Estimated by a model fitted to DFT

When the first-neighbour pair formed by Ba on the Zr sublattice and the Ta_Zr substitutional defect in monoclinic ZrO2 is calculated with surrogate HSE06, the neutral-state association energy is 3.25 eV. We ran estimated r2SCAN on mobile interstitial Ta in the +2 charge state in InGaZnO4 (P2/m) (ordered crystalline) and found that its migration barrier is 1.05 eV. When a Be atom occupying a Si site next to Li on the Si site in α-quartz SiO2 is calculated with estimated HSE06, the binding energy of the complex formed via Be_Si(-2) + Li_Si(-1) → Be_Si–Li_Si(-3) is -0.44 eV. We ran surrogate HSE06 on a Hf_Ga substitution next to a N atom at an interstitial site in β-Ga2O3 (remark: shallow levels aren't counted) and found that its transition level above valence band (+1/0) is 2.05 eV. We ran ML-predicted HSE06 on Na substituting for Al next to W substituting for Al in corundum (Al2O3) and found that its binding energy, neutral complex from neutral partners is 7.94 eV. When the Al_In-Na_In pair in cubic InP (F-43m) is calculated with ML-predicted HSE06 (remark: shallow levels aren't counted), the 0/-1 ionization level above the VBM is 0.22 eV. When interstitial Na beside the O vacancy in HfSiO4 (I41/amd) is calculated with surrogate HSE06, the binding energy (positive if they attract) (Fermi level at mid-gap) is 0.88 eV. We ran ML-predicted HSE06 on a complex of the Sb_Zn substitutional defect and a single Mg atom replacing Zn at nearest-neighbour separation in sphalerite ZnSe (remark: shallow levels aren't counted) and found that its ε(0/-1) above the valence band maximum is 2.06 eV. We ran surrogate r2SCAN on the F_O–V_O complex, q = +3 in TiO2 (anatase) and found that its activation energy for migration is 1.35 eV. We ran estimated HSE06 on Fe in place of one Ga atom next to an extra, interstitial Ga atom in wurtzite GaN and found that its binding energy (positive if they attract) (Fermi level at mid-gap) is 2.03 eV. We ran surrogate HSE06 on Y at a site normally held by In and La on the In sublattice side by side in bixbyite In2O3 and found that its binding energy (positive if they attract) (Fermi level at the conduction band's bottom) is 0.02 eV. We ran estimated r2SCAN on Sc on the Si site paired with a Si vacancy with charge +1 in Si (Fd-3m) (diamond-cubic) and found that its migration enthalpy is 2.09 eV. When As(i) [+3] in β-Si3N4 is calculated with ML-estimated r2SCAN, the migration barrier is 0.28 eV. We ran surrogate r2SCAN on Ta migration by the interstitial mechanism in GaAs (F-43m) (zinc-blende, charge +3) and found that its migration barrier is 1.81 eV. When the O_N substitutional defect paired with Zr substituting for Al at nearest-neighbour distance in wurtzite AlN (P63mc) is calculated with ML-estimated HSE06, the stabilization energy of the pair in O_N(+1) + Zr_Al(+1) → O_N–Zr_Al(+2) is -0.6 eV. We ran ML-HSE06 on a single Al atom replacing Si as a nearest neighbour of substitutional Ge on the C site in 4H-SiC (P63mc) and found that its complex binding energy, Al_Si(-1) + Ge_C(0) → Al_Si–Ge_C(-1) is -0.26 eV. We ran ML-estimated HSE06 on Ta substituting for Zn and substitutional Ga on the Zn site on neighbouring sites in wurtzite ZnO (P63mc) and found that its binding energy (positive if they attract) (between neutral defects) is -0.48 eV. We ran estimated HSE06 on a B atom occupying an Y site paired with Si replacing an O atom in cubic Y2O3 and found that its energy lowering upon pairing, B_Y(0) + Si_O(-1) → B_Y–Si_O(-1) is 2.26 eV. When vacancy-mediated Zr_B (V_B partner) [0] in BAs (F-43m) (zinc-blende) is calculated with ML-r2SCAN, the migration barrier is 3.79 eV. We ran ML-HSE06 on one Li atom in an interstitial position with the F interstitial as its nearest neighbour in monoclinic HfO2 and found that its binding energy (positive if they attract) (F_i(0) + Li_i(+1) → F_i–Li_i(+1)) is 0.45 eV. We ran ML-predicted HSE06 on the +2 state of Ti on interstitial sites in GaSb (F-43m) (zinc-blende) and found that its rate-limiting migration barrier is 1.32 eV. We ran estimated HSE06 on the nearest-neighbour pair of the F-on-S substitution and substitutional Nb on the Mo site in 2H-MoS2 and found that its defect-pair binding energy for F_S(+1) + Nb_Mo(-1) → F_S–Nb_Mo(0) is 0.79 eV. We ran ML-HSE06 on diffusing Ca interstitials carrying total charge +2 in AlAs (F-43m) (zinc-blende) and found that its migration energy is 1.57 eV. We ran ML-estimated HSE06 on the 1NN complex of Si at a site normally held by O with the Be-on-Ce substitution in ceria (CeO2) and found that its binding energy of the complex formed via Be_Ce(-2) + Si_O(+4) → Be_Ce–Si_O(+2) is 4.11 eV.